Output of a DFT surrogate for known or invented materials.

## C11H10S2O5 in P-1
ML-HSE results
estimated bandgap: 3.20 eV